Properties predicted by machine learning for materials that may not exist.

[ML-r2SCAN with HSE06 band edges] cubic In2O3 (space group Ia-3, no. 206), Cl-on-O substitution (ClO), in the growth that favours it most (remark: further charges may be stable): formation energy with Fermi level at valence band top (charge +1) = -0.97 eV
[ML-r2SCAN + SOC] Si18H36N8O8Se2 (space group Pc): valence spin splitting coefficient α = 0.0641 eV Å
[ML-r2SCAN] Ba2ZnIn3CuAu (space group Cm): elastic constant (C44) = 23.1 GPa
[ML-PBEsol] orthorhombic AlC2V2 (space group Cmmm, no. 65): lead of parallel spins over the best other order = -2 meV per magnetic atom
[ML-r2SCAN+rVV10] tetragonal GaMnSbSe4 (space group I-4, no. 82), at 300 K: four phonon percent of heat carrying phonons scattering = 10.5
[ML-r2SCAN+rVV10 and r2SCAN] defect chalcopyrite Al2HgTe4: elastic constant (C66) = 25.0 GPa
[ML-r2SCAN with HSE06's shift] non-crystalline In0.51Mg0.25Sn0.17Si0.07O1.495 (remark: a learned potential made the glass; this method failed a lab check): refractive index at 633 nm = 1.980
[ML-r2SCAN] tetragonal Au3FeNi21Sn7 (space group P4mm, no. 99), (103) facet: tensile surface stress averaged over directions = 2.64 N/m